Task: estimate the ML-r2SCAN+U shifted to the HSE06 gap result for Sr5In3Cl19 (I4/m).
Answer: predicted optical absorption onset relative to Eg 0.172 eV

Task: estimate the ML-r2SCAN shifted to the HSE06 gap result for Sr₃Sc₄O₉ (R3, no. 146).
Answer: reciprocal dispersive power 36.8

Task: estimate the ML-DFT (PBEsol) result for CrGe2 (P6222).
Answer: V/N 13.6 Å3/atom

Q: What does ML-r2SCAN meta-GGA give for Ba₄Sr₂TlSn₂Pt₆ (Pmm2, no. 25)?
A: The luminous transmittance of a 10 nm thick film is 39.1 %.

Q: What does ML-r2SCAN meta-GGA give for NbCoGa (Amm2, no. 38)?
A: The V/N is 14.0 Å3/atom.

Q: What does ML-r2SCAN meta-GGA give for Sr2MnZn3Ge4 (P-4m2)?
A: The cohesive energy (E_coh) is 3.05 eV atom⁻¹.

Q: What does ML-r2SCAN and r2SCAN+rVV10 give for MgGa₂Te₄ (I4̄, no. 82)?
A: The R (below Eg) is 0.219.

Task: estimate the ML-r2SCAN+SOC result for Ba₆Tc₅O₁₅ (C2, no. 5).
Answer: SOC-induced valence-band spin splitting 3.01 meV

Q: What does ML-r2SCAN meta-GGA give for Y₃₂CuTe₁₆P₈Au₇ (Pmn2₁, no. 31)?
A: The Im ε_inter at ħω = 0.75 eV is 26.9.

Task: estimate the ML-r2SCAN meta-GGA result for CaTi₂Zn₂Ag (I4/mmm, no. 139).
Answer: S-wave velocity VS 2.48 km/s

Task: estimate the ML-r2SCAN+U result for AgCeP4O12 (C2/c).
Answer: volume scaling exponent of the magnetic moment 0.02

Q: What does ML-r2SCAN meta-GGA give for Ba₃Be₉Pb₂O₁₆ (R3̄, no. 148)?
A: The vibrational Helmholtz free energy at 298 K is 62 meV per atom.

Task: estimate the ML-r2SCAN meta-GGA result for Sc₁₀In₅S₁₅Cl₃ (C2/m, no. 12).
Answer: effective mass of electrons along the crystallographic c axis 2.48 mₑ

Task: estimate the ML-r2SCAN meta-GGA result for H₄Be₃(PO₄)₃Cl (P4̄3n, no. 218).
Answer: electron polaron effective mass 0.87 mₑ

Task: estimate the ML-r2SCAN meta-GGA result for BaSb2O6 (P-31m).
Answer: average LO phonon energy 49.5 meV

Q: What does ML-r2SCAN meta-GGA give for BaMo6Te8 (R-3)?
A: The Im ε_inter at ħω = 1.5 eV is 6.04.

Q: What does ML-r2SCAN meta-GGA give for As₂Te₂O₉ (Cc, no. 9)?
A: The h⁺ polaron binding energy is 297 meV.

Q: What does ML-r2SCAN+U give for Sr₂KTaO₆ (P1̄, no. 2)?
A: The V/N is 15.4 Å3/atom.

Task: estimate the ML-r2SCAN meta-GGA result for NiSe₂ (Pnnm, no. 58).
Answer: net magnetic moment μ 0.000 Bohr magnetons per atom

Q: What does ML-r2SCAN meta-GGA give for CoGaN (I4/mmm, no. 139)?
A: The cohesive energy (E_coh) is 4.13 eV atom⁻¹.

Q: What does ML-r2SCAN+rVV10 give for Sc₂Bi₃Se₄S (R3̄m, no. 166)?
A: The ħω_p,min is 0.79 eV.

Q: What does ML-r2SCAN meta-GGA give for SrAu2Ga2Sn (P-3m1)?
A: The formation energy with SOC is -0.45 eV atom⁻¹.

Task: estimate the ML-r2SCAN meta-GGA result for a neutral S-site vacancy in Na₂MgGa₄GeS₁₀ (P1̄, no. 2).
Answer: total magnetic moment difference (cell with one vacancy minus perfect cell) -0.005 μB

Q: What does ML-r2SCAN+U give for Ni2LuPdO6 (Fm-3m)?
A: The energy of the lowest non-ferromagnetic order relative to the ferromagnetic state is 7 meV per magnetic atom.